Values estimated by a neural network:

When NaLi2PO4 (Pmn21) is calculated with ML-r2SCAN meta-GGA (remark: without LO-TO splitting), the highest phonon wavenumber at q = 0 (without LO–TO splitting) is 1072 cm^-1.
We ran ML-r2SCAN meta-GGA on SrCu2Ge (P63/mmc) and found that its plasma energy ħω_p is 4.97 eV.
When V2MoO4 (I41/amd) is calculated with ML-HSE06 hybrid DFT, the estimated band gap E_g is 1.58 eV.
We ran ML-r2SCAN meta-GGA on CaZn4O5 (I-4m2) (at 300 K) and found that its κ_L (isotopically pure) is 15.5 W/m·K.
We ran ML-GW (G0W0 from r2SCAN) on Mg2SnSiP4 (I-4) and found that its estimated band gap E_g is 2.61 eV.
We ran ML-r2SCAN+rVV10 on GaAgBiAsSe3Br3 (P21/m) and found that its hole effective mass is 1.83 m_0.
When In16TeSe7S16 (P21) is calculated with ML-r2SCAN+rVV10, the conduction-band effective mass is 0.253 m_0.
We ran ML-r2SCAN meta-GGA on neutral Va(Mn) in Hf2Mn3CrGa8Co6 (P-6m2) (in the manganese-rich limit) and found that its formation energy is 0.99 eV.